Predictions of a model fitted to DFT for real and hypothetical materials (not simulated directly):

When Sm3Th2CdAs2Au3 [R3] is calculated with ML-r²SCAN+rVV10, the ΔH_f is -1.00 eV/atom.

We ran ML-HSE06 on Al_Si in orthorhombic SiO2 [C2221] (remark: further charges may be stable) and found that its E(0/-) - E_VBM is 1.48 eV.

When P/Hf site exchange in triclinic HfP2Se7 [P1] (charge: 0) is calculated with ML-r²SCAN+rVV10, the swap energy ΔE_swap for two nearby atoms is 1.60 eV.

When the (110) surface of LaMnS3 [Pnma] is calculated with ML-r2SCAN, the WF is 5.12 eV.

We ran ML-r²SCAN+rVV10 on Ti(0001) on LaB6(111) (calcium hexaboride structure) (remark: this method failed a lab check) and found that its work of separation W_sep is 3.61 J m-2.

When monoclinic Tl2HfI4Cl2 [C2/m] is calculated with ML-r²SCAN+rVV10, the effective mass of electrons is 1.07 m₀.

We ran ML-HSE06 on orthorhombic CsCN (111) [Pmmn] (from the bulk band edges) and found that its ionization potential (IP) is 6.90 eV.

We ran ML-HSE06 on the (100) surface of SrCaS6 [C2] (from the bulk band edges) and found that its ionization potential (IP) is 5.79 eV.